# Surrogate-model predictions for materials that may not exist (not calculations)

When Si0.49Y0.36La0.15O1.29N0.3 glass is calculated with ML-r2SCAN (remark: a learned potential made the glass), the energy of formation is -3.01 eV per atom.

We ran ML-r2SCAN on amorphous Al54Ta35Si11 oxide (remark: a learned potential made the glass) and found that its energy of formation is -3.03 eV per atom.

We ran ML-r2SCAN on SiO2–TiO2 glass (69 mol% SiO2, 31 mol% TiO2) (remark: a learned potential made the glass) and found that its energy of formation is -2.94 eV per atom.

We ran ML-r2SCAN on amorphous Si55Ti26Al19 oxide (remark: a learned potential made the glass) and found that its energy of formation is -2.98 eV per atom.